formula; space group; theory; optical refractive index
monoclinic K2Zr4Mo3Si3O24; C2; ML-r2SCAN, of the electrons alone, at long wavelengths; 1.82
rhombohedral GaCrO3; R-3; ML-r2SCAN+U and HSE06; 2.11